Surrogate-model predictions (not simulated directly).

Task: estimate the ML-r2SCAN with HSE06 band edges result for the Tb_La defect in Cu2La2O2TeS [P4mm] (at the defect's most favorable μ limit) (remark: further charges may be stable).
Answer: E_form at the VBM (q = 0) 0.21 eV

Q: What does ML-r2SCAN with HSE06 band edges give for the P_O defect in Al3CuP2O2 [P-4m2] (at the defect's most favorable μ limit) (remark: further charges may be stable)?
A: The E_form at the VBM (q = 0) is 2.70 eV.